Within ML-r2SCAN meta-GGA, Ti3Fe16Pd9 [P1] is found to have a universal anisotropy index A^U of 1.43.

Within ML-r2SCAN meta-GGA, orthorhombic CaCu₅Ga₂ [Immm] is found to have a universal anisotropy index A^U of 1.48.

orthorhombic Mg₄PdPt₅ [Pmmm] was studied in ML-r2SCAN meta-GGA, where its universal anisotropy index A^U equals 1.23.

Ba2AuZn4Al3 [P-4m2] was studied in ML-r2SCAN meta-GGA, where its universal anisotropy index A^U equals 0.76.

tetragonal Mg₄AgPd [P4/mmm] was studied in ML-r2SCAN meta-GGA, where its universal anisotropy index A^U equals 2.59.

ZrVSe3 [C2/m] was studied in ML-r2SCAN+rVV10, where its universal anisotropy index A^U equals 1.12.

Within ML-r2SCAN+rVV10, tetragonal La₄YMg₅ [I4/mmm] is found to have a universal anisotropy index A^U of 3.1.

orthorhombic LaRu₂SbN [Cmcm] was studied in ML-r2SCAN meta-GGA, where its universal anisotropy index A^U equals 0.31.

Within ML-r2SCAN+rVV10, In6Ag6SnTe6Se7 [C2] is found to have a universal anisotropy index A^U of 1.23.

Al14Fe30Si15Ge7 [C2] was studied in ML-r2SCAN meta-GGA, where its universal anisotropy index A^U equals 0.090.

rhombohedral Co₂Bi₃ [R3̄c] was studied in ML-r2SCAN+rVV10, where its universal anisotropy index A^U equals 0.63.

Within ML-r2SCAN+rVV10, tetragonal Tl₂TeBr₄ [I4/mmm] is found to have a universal anisotropy index A^U of 1.77.